Pt2SrAs2 (No. 12) by ML-r2SCAN meta-GGA -> interband contribution to ε2 at 1.25 eV 18
Al3IrLa3Ge2 (No. 189) by ML-r2SCAN meta-GGA -> interband contribution to ε2 at 1.25 eV 18
IrTiO4 (No. 109) by ML-r2SCAN meta-GGA -> interband contribution to ε2 at 1.25 eV 5.4
CaMg5 (No. 12) by ML-r2SCAN meta-GGA -> interband contribution to ε2 at 1.25 eV 33
Sc2Fe2Mg (C2/c) by ML-r2SCAN meta-GGA -> interband contribution to ε2 at 1.25 eV 28
Al4MgY5 (No. 123) by ML-r2SCAN meta-GGA -> interband contribution to ε2 at 1.25 eV 32
CuCoPt4 (No. 123) by ML-r2SCAN meta-GGA -> interband contribution to ε2 at 1.25 eV 38
PdY4C2 (No. 63) by ML-r2SCAN meta-GGA -> interband contribution to ε2 at 1.25 eV 14